compound & symmetry & theory & density of states at the Fermi level [per eV per atom] \\
\hline
ZnPdRuNb & P4mm & ML-DFT (r2SCAN) & 0.555 \\